Surrogate-model predictions for materials that may not exist (not first-principles results)

crystal	space group	case	theory	remark	result
Ge29Sb38Se33 glass	-	-	ML-r2SCAN with HSE06's shift	a learned potential made the glass; this method failed a lab check	estimated Tauc gap 0.4 eV
YGaO3	Pnma	interstitial Be	an ML model of the study of a defect (r2SCAN, against HSE06's band edges)	further charges may be stable	formation energy of the defect with the Fermi level at mid-gap, under growth conditions that favour it 1.8 eV
Mg2CuIrRh4	No. 12	-	ML-DFT-r2SCAN	-	K0 189 GPa
amorphous Hf92Zr8 oxide	-	-	ML-r2SCAN with HSE06's shift	a learned potential made the glass; this method failed a lab check	estimated Tauc gap 5.4 eV
Na2PtSe2	No. 36	Pt vacancy (V_Pt), growth conditions giving the lowest defect formation energy	ML-r2SCAN with HSE06 band edges	further charges may be stable	formation energy with the Fermi level at midgap 0.9 eV
monolayer HfS2 on TaC(100)	-	-	ML-r2SCAN+rVV10	-	work of adhesion W_adh for rigid separation 1.0 J/m^2
MgGa2/ZnO(10-10)	-	-	ML-r2SCAN with HSE06 band edges	this method failed a lab check	Ec − EF at the interface -0.3 eV
orthorhombic LaInO3(110) grown on B3 AlSb(111)B	-	-	ML-r2SCAN+rVV10 with HSE06 band edges	-	valence band step from the substrate to the film -2.7 eV